{"compound": "amorphous Nb40B34Y26 oxide", "method": "ML-r2SCAN+rVV10", "remark": "a learned potential made the glass", "formation energy [eV/atom]": -3.03}
{"compound": "non-crystalline Zr0.47Si0.4Te0.1Zn0.03O1.97", "method": "ML-r2SCAN+rVV10", "remark": "a learned potential made the glass", "formation energy [eV/atom]": -3.06}
{"compound": "non-crystalline Ga0.44Pd0.11As0.38O0.07 (ρ = 2.601 g/cm³)", "method": "ML-r2SCAN+rVV10", "remark": "a learned potential made the glass", "formation energy [eV/atom]": -0.23}
{"compound": "non-crystalline Al0.49Co0.16Si0.2S0.15", "method": "ML-r2SCAN+rVV10", "remark": "a learned potential made the glass", "formation energy [eV/atom]": -0.26}